Estimates, from a fitted model

For each compound: ML-estimated band gap [electronvolts]; ML-estimated formation enthalpy [eV/atom]
PRbSe₃Zn 2.27 -0.76
B₂BaO₆Sn 4.70 -2.7
GeTe0.99Se0.01 0.64 -0.23
Ba₃Fe₂O₁₂Sb₂Sr 2.19 -2.4
Co0.6Ge0.4S2 (Pa-3) 1.22 -0.46
SmZnAsO₀.₉B₀.₁ (P4/nmm) 1.78 -1.9
RbHo₀.₉Gd₀.₁S₂ 3.82 -2.1
FeSSn 0.37 -0.38